Rough figures, taken from calculations and perturbed at random

B on Si's site next to interstitial H in 4H-SiC [P63mc] was studied in approximate HSE06, where its binding energy ((B_Si–H_i)^{-1} formed from B_Si^{-1} + H_i^{0}, > 0 is attractive) equals 1.01 eV. Within approximate HSE06, a pair made of N substituting for O and Ba substituting for Hf in monoclinic HfO2 [No. 14] is found to have an ε(-1/-3) − Ev of 3.04 eV. A pair made of Hf substituting for Al and C substituting for Al in sapphire (Al2O3) was studied in approximate HSE06 (remark: C_Al–Hf_Al(0) has rearranged away from the named sites), where its binding energy (neutral pair from neutral constituents, > 0 is attractive) equals 3.52 eV. A pair made of F at an interstitial site and F at an interstitial site in alpha-quartz SiO2 was studied in approximate HSE06 (remark: the host may rearrange around F_i–F_i(0); F_i can rearrange into a lower defect), where its binding energy (neutral pair from neutral constituents, > 0 is attractive) equals 2.64 eV. Within approximate HSE06, a pair made of a Zn antisite on the Ga site and Li substituting for Zn in InGaZnO4 [No. 10] (compositionally ordered alloy) is found to have a binding energy ((Li_Zn–Zn_Ga)^{+1} formed from Li_Zn^{+1} + Zn_Ga^{0}, > 0 is attractive) of 0.16 eV. C migration by the interstitial mechanism in BN [F-43m] (zinc-blende, charge +2) was studied in approximate r2SCAN, where its migration energy (Em) for three-dimensional transport equals 1.42 eV. Within approximate r2SCAN, interstitial Be (Be_i) diffusion in diamond-cubic Si (q = +2) (remark: The lowest form's or the saddle's largest moves, in the smaller cell and then in HSE06, add up to over 0.8 Å, so HSE06's value is less sure) is found to have a migration energy (Em) for three-dimensional transport of 0.36 eV. A pair made of C substituting for N and C substituting for N in beta-Si3N4 was studied in approximate HSE06, where its binding energy ((C_N–C_N)^{-2} formed from C_N^{-1} + C_N^{-1}, > 0 is attractive) equals -1.12 eV. A pair made of B substituting for Ga and B substituting for Ga in wurtzite GaN [No. 186] was studied in approximate HSE06, where its binding energy (neutral pair from neutral constituents, > 0 is attractive) equals -0.12 eV.